However they are worded, all statements below give machine-learned estimates of the named method's results, not calculations or measurements. Some random noise has been added.

Our surrogate r2SCAN estimate of the relaxed work of separation for the Sn(100)-on-CeO<sub>2</sub>(111) (fluorite structure) interface carrying an amount of carbon equivalent to 1/2 ML (remark: not checked against measurements) is 0.26 J/m².
The surrogate r2SCAN result for the segregation energy (negative when the best interface site is more stable than a site inside the semiconductor) of the CoSi/Si(111) interface with the copper interstitial (remark: an idealized interface) is -1.57 eV.
Note on a P_As-Mn_i pair in B3 AlAs: binding energy (positive if they attract) (between neutral defects) with surrogate HSE06 is about 0.44 eV.
When the S$_\text{N}$-Ta$_\text{i}$ associate in hexagonal BN is treated with surrogate HSE06, the E$_{b}$ (positive = bound) for neutral pair from neutral constituents is 1.3 eV.
